# Properties predicted by machine learning for real and hypothetical materials (not simulated directly)

When a magnesium-for-aluminum substitution (MgAl) in Al₂Te₂Se in #36 is calculated with an ML model of the study of a defect (r2SCAN+rVV10, against HSE06's band edges, with one trapped carrier's self-interaction removed) (remark: further charges may be stable), the E_form (mid-gap Fermi level, growth conditions favoring the defect) is 0.31 eV.
We ran ML-DFT (r2SCAN) on HfOs/InAs(110) and found that its interfacial energy σ is 0.77 J/m2.
We ran ML-r2SCAN+rVV10 on glassy Te₀.₈₄Ta₀.₁₆ (remark: a learned potential made the glass) and found that its mass density is 6.17 g/cm³.
When a dilute Cu impurity in aluminum (Al) in #229 is calculated with ML-DFT (r2SCAN), the ΔH_sol (elemental solute reference) is -0.09 eV.
We ran ML-DFT (r2SCAN) on a dilute Au impurity in hafnium (Hf) in #194 and found that its ΔH_sol (elemental solute reference) is -0.46 eV.
When Cu₂As/Ge(111) is calculated with ML-DFT (r2SCAN), the interfacial energy σ is 0.30 J/m2.
When Ca₃PF₃ in #221 is calculated with ML-r2SCAN+rVV10, the formation energy per atom is -3.18 eV/atom.
When In0.1875Ga0.8125N/Al0.9375Ga0.0625N on GaN(0001) is calculated with ML-HSE06 with spin–orbit coupling (remark: this method failed a lab check), the valence band offset ΔE_v (positive if lower in the second layer) is 0.74 eV.
We ran ML-DFT (r2SCAN) on the (015) surface of SrNi2Ga5 in Immm and found that its γ_surf is 1.09 J/m2.
We ran ML-r2SCAN+rVV10 with HSE06 band edges on GaSb(100) (F-43m) grown on Ba₂ZrO₄(001) (I4/mmm) and found that its valence band offset ΔE_v (positive if lower in the substrate) is 3.57 eV.
When the amorphous SiO₂/HfO₂ interface modified by an oxide layer of 75 at.% Sm and 25 at.% Ti on a cation basis is calculated with ML-DFT (r2SCAN) (remark: a learned potential made the glass; this method failed a lab check; the HfO2 is largely crystalline), the threshold voltage shift is -0.363 V.
When MgBeZn₂Cd₄S₈ in #5 is calculated with ML-DFT (r2SCAN), the r2SCAN electronic dielectric constant is 5.22.